crystal; symmetry; system; method; result
Rb3AuSi4; Pmmn; temperature: 300; ML-r²SCAN; mean lattice thermal conductivity with one isotope of each element at 300 K by the Boltzmann equation in r2SCAN 0.67 W/(m K)
Rb2GeO2S; C2/c, monoclinic; temperature: 300; ML-r²SCAN; mean lattice thermal conductivity with one isotope of each element at 300 K by the Boltzmann equation in r2SCAN 0.93 W/(m K)
K2SiAs2; Ibam, orthorhombic; at 300 K; ML-r2SCAN+rVV10; isotopically pure lattice thermal conductivity 1.91 W/(m K)
Ca2Cu2Te3; Pnma; at 300 K; ML-r2SCAN+rVV10; isotopically pure lattice thermal conductivity 0.80 W/(m K)
ordered ZnTe0.75Se0.25; P-4m2, tetragonal; -; ML-r2SCAN+rVV10; mean lattice thermal conductivity with one isotope of each element at 300 K by the Boltzmann equation in r2SCAN 12.2 W/(m K)
AgInSO; P2_1, monoclinic; at 300 K; ML-r2SCAN+rVV10; isotopically pure lattice thermal conductivity 0.81 W/(m K)
GaPrO3; P2_1/c, monoclinic; -; ML-r²SCAN; mean lattice thermal conductivity with one isotope of each element at 300 K by the Boltzmann equation in r2SCAN 3.4 W/(m K)
TiRhF6; R-3, rhombohedral; at 300 K; ML-r2SCAN+U; isotopically pure lattice thermal conductivity 9.8 W/(m K)
infinite-layer CaCoO2; P4/mmm, tetragonal; at 300 K; ML-r²SCAN; isotopically pure lattice thermal conductivity 9.3 W/(m K)
LiVPO4; Pnma, orthorhombic; at 300 K; ML-r2SCAN+U; isotopically pure lattice thermal conductivity 5.5 W/(m K)
CaZn2Te3; Cc; -; ML-r2SCAN+rVV10; mean lattice thermal conductivity with one isotope of each element at 300 K by the Boltzmann equation in r2SCAN 1.14 W/(m K)
Sr2YOsO6; P2_1/c, monoclinic; at 300 K; ML-r²SCAN; isotopically pure lattice thermal conductivity 3.7 W/(m K)
ordered Ba0.25Ca0.75F2; P2_1, monoclinic; at 300 K; ML-r²SCAN; isotopically pure lattice thermal conductivity 1.54 W/(m K)
Rb3InP2; C2/c; -; ML-r²SCAN; mean lattice thermal conductivity with one isotope of each element at 300 K by the Boltzmann equation in r2SCAN 0.53 W/(m K)
AgCuPtS2; Cmc2_1, orthorhombic; -; ML-r2SCAN+rVV10; mean lattice thermal conductivity with one isotope of each element at 300 K by the Boltzmann equation in r2SCAN 1.26 W/(m K)
In2GaN3; Cmc21; at 300 K; ML-r²SCAN; isotopically pure lattice thermal conductivity 60 W/(m K)
Sr5GeP2; P21/c; at 300 K; ML-r²SCAN; isotopically pure lattice thermal conductivity 1.04 W/(m K)
Ca3Ir(CN)3; P6_3/m, hexagonal; at 300 K; ML-r²SCAN; isotopically pure lattice thermal conductivity 1.87 W/(m K)
Y7TiMnC7N8; P213; -; ML-r²SCAN; mean lattice thermal conductivity with one isotope of each element at 300 K by the Boltzmann equation in r2SCAN 2.32 W/(m K)
KLiSe; P4/nmm, tetragonal; at 300 K; ML-r2SCAN+rVV10; isotopically pure lattice thermal conductivity 3.6 W/(m K)
V6Cr2RuW3O32; P-1, triclinic; -; ML-r²SCAN; mean lattice thermal conductivity with one isotope of each element at 300 K by the Boltzmann equation in r2SCAN 2.42 W/(m K)
Mg3NiO4; Pm-3m, cubic; at 300 K; ML-r²SCAN; isotopically pure lattice thermal conductivity 43 W/(m K)
Li2CsAlP2; Ibam; at 300 K; ML-r2SCAN+rVV10; isotopically pure lattice thermal conductivity 3.8 W/(m K)
GdCrIrO6; P-31c, trigonal; at 300 K; ML-r²SCAN; isotopically pure lattice thermal conductivity 6.9 W/(m K)